Predictions of a model fitted to DFT for real and hypothetical materials (not first-principles results)

MgMnMo9S23 (Cm, No. 8); ML-r2SCAN+U; bulk modulus B: 40 GPa
Li4MgN2 (Immm, No. 71); ML-r2SCAN meta-GGA; bulk modulus B: 68 GPa